Machine-learning estimates for real and hypothetical materials (not simulated directly):

With ML-r²SCAN+rVV10, we obtain for the cubic MgS(100)/monoclinic LaTaO4(001) interface (remark: this method failed a lab check) a work of separation of 0.86 J/m².
With ML-r²SCAN+rVV10 with HSE06 band edges, we obtain for N on Se's site in SrTeSe2 (space group Pm) (in the growth that favours it most) (remark: further charges may be stable) a formation energy with Fermi level in mid gap of 3.40 eV.